Rough figures, taken from calculations and perturbed at random.

Density functional theory with approximate HSE06 (VASP, unrelaxed, datasets: semicore) puts the change in n-type Schottky barrier height for P for Si in the film (site 19, with 7 Ti and 2 Si as neighbours) at a contact of amorphous Ti0.50Si0.50 on Si, wide sample 5 at about 0.00 eV.
We consider the B dopant in a void of the amorphous Ti<sub>0.50</sub>Si<sub>0.50</sub> contact layer on Si (sample 8, site 1, no neighboring atoms), for which the approximate r²SCAN (VASP, relaxed) change in n-type Schottky barrier height is about 0.1 eV.
Here the change in n-type Schottky barrier height for Ga for Si in the film (site 5, with 6 Ti and 3 Si as neighbours) at a contact of amorphous Ti0.50Si0.50 on Si, sample 2 is given by approximate r²SCAN (VASP, unrelaxed, k points: 2) as 0.0 eV.
For substitutional Ga on Si site 2 (2 Ge and 2 Si neighbors) in layer 2 of the a-Ti<sub>0.50</sub>(Si,Ge)0.50/Si<sub>0.5</sub>Ge<sub>0.5</sub> interface (sample 3), approximate r²SCAN (Ansatz, on VASP's structure) gives the change in n-type Schottky barrier height as 0.08 eV.
We report the approximate r²SCAN (VASP, unrelaxed, k points: 2) change in n-type Schottky barrier height for the boron dopant replacing silicon at site 4 of atomic plane 3 (coordinated by 4 Si) at the interface between silicon and amorphous Ti<sub>0.50</sub>Si<sub>0.50</sub>, sample 14 as about 0.25 eV.
This section concerns substitutional As on Si site 1 (1 Ge and 3 Si neighbors) in layer 1 of the a-Ti<sub>0.33</sub>(Si,Ge)0.67/Si<sub>0.5</sub>Ge<sub>0.5</sub> interface (sample 3), whose change in n-type Schottky barrier height in approximate HSE06 + SOC is about -0.46 eV.
With exchange and correlation described by approximate r²SCAN (VASP, relaxed), the change in n-type Schottky barrier height for the C dopant in a void of the amorphous Ti<sub>0.50</sub>Si<sub>0.50</sub> contact layer on Si (sample 12, site 1, no neighboring atoms) is 0.02 eV.
At the approximate r²SCAN (VASP, relaxed, k points: 6) level, the change in n-type Schottky barrier height for B for Si in plane 5 (site 1, with 4 Si as neighbours) at a contact of amorphous Ti0.50Si0.50 on Si, sample 3 is about 0.8 eV.
We report the approximate r²SCAN (VASP, relaxed) change in n-type Schottky barrier height for substitutional P on Si site 2 (1 Ge and 3 Si neighbors) in layer 3 of the a-Ti<sub>0.50</sub>(Si,Ge)0.50/Si<sub>0.5</sub>Ge<sub>0.5</sub> interface (sample 4) as -0.09 eV.
